# Predictions of a model fitted to DFT

spinel-type ZnGa2O4(001) covered by Ir(001) was studied in ML-r²SCAN+rVV10 with HSE06 band edges, where its φ_Bn equals 1.43 eV.
wurtzite-type BeO(11−20) covered by Ni(001) was studied in ML-r²SCAN+rVV10 with HSE06 band edges, where its φ_Bn equals 5.15 eV.
rhombohedral trifluoride-type AlF3(11−20) covered by CoAl(110) was studied in ML-r²SCAN+rVV10 with HSE06 band edges, where its φ_Bn equals 2.31 eV.
orthorhombic perovskite-type LaInO3(100) covered by Ir(111) was studied in ML-r²SCAN+rVV10 with HSE06 band edges, where its φ_Bn equals 1.94 eV.
monazite-type LaPO4(010) covered by Fe(110) was studied in ML-r²SCAN+rVV10 with HSE06 band edges, where its φ_Bn equals 3.23 eV.
Ga2O3(11−20) (corundum type) covered by Ni(111) was studied in ML-r²SCAN+rVV10 with HSE06 band edges, where its φ_Bn equals 0.95 eV.
Within ML-r²SCAN+rVV10 with HSE06 band edges, molybdite-type MoO3(100) covered by Pt(111) is found to have a φ_Bn of 0.38 eV.
Within ML-r²SCAN+rVV10 with HSE06 band edges, rock salt-type NaF(110) covered by Cu(001) is found to have a φ_Bn of 3.41 eV.
Within ML-r²SCAN+rVV10 with HSE06 band edges, antifluorite-type Na2O(111) covered by Ti(0001) is found to have a φ_Bn of 2.09 eV.
ZrO2-terminated cubic perovskite-type BaZrO3(001) covered by Pb(111) was studied in ML-r²SCAN+rVV10 with HSE06 band edges, where its φ_Bn equals 1.69 eV.
Within ML-r²SCAN+rVV10 with HSE06 band edges, Ni(111) on KBr(110) (rock salt structure) is found to have a φ_Bn of 2.10 eV.
pseudobrookite-type Ta3N5(011) covered by Tl(0001) was studied in ML-r²SCAN+rVV10 with HSE06 band edges, where its φ_Bn equals 0.00 eV.
scheelite-type CaWO4(001) covered by Ba(110) was studied in ML-r²SCAN+rVV10 with HSE06 band edges, where its φ_Bn equals 0.54 eV.
Os(0001) on SiC(11−20) (4H structure) was studied in ML-r²SCAN+rVV10 with HSE06 band edges, where its φ_Bn equals 1.68 eV.
Within ML-r²SCAN+rVV10 with HSE06 band edges, In(101) on CaMoO4(001) (scheelite structure) is found to have a φ_Bn of 0.46 eV.
Within ML-r²SCAN+rVV10 with HSE06 band edges, Nb(110) on Sr-ended SrZrO3(101) (orthorhombic perovskite structure) is found to have a φ_Bn of 0.84 eV.